Rough figures, taken from calculations and perturbed at random.

For the Zr-H pair (Zr_{Al}–Hᵢ) in wurtzite aluminium nitride, approximate PBE0 gives the (2+/0) charge transition level above the VBM as about 2.80 eV.
Estimated solute–vacancy pair binding energy (negative = repulsive) for migration of the Pt_{Ni}–V_{Ni} pair in fcc nickel (Fm-3m) (approximate DFT-r2SCAN): 0.26 eV.
The approximate DFT-r2SCAN result for the E(solute at interface) − E(solute in bulk GaAs) of the N-for-As or N-for-P substitution at the heterointerface of In₀.₅Ga₀.₅P on (001)-oriented GaAs (1.56×10¹⁴ per cm²) is about -0.2 eV.
The (+/-) charge transition level below the CBM obtained with approximate DFT-HSE06 for the Zn-vacancy pair (ZnGa–VO) in indium gallium zinc oxide (InGaZnO₄) (P2/m, an ordered alloy) is about 0.2 eV.
In approximate DFT-r2SCAN, the [0 0 1] migration barrier associated with Ni interstitial migration in polar orthorhombic hafnium dioxide (Pca2₁, q=0) is about 1.0 eV.
Next is the interface of LaInO₃ with SrZrO₃, strained to PrScO₃ (001) (remark: this method failed a lab check: barrier for electrons), where approximate dielectric-dependent hybrid+SOC puts the CBO (SrZrO₃ − LaInO₃) at about 0.5 eV.
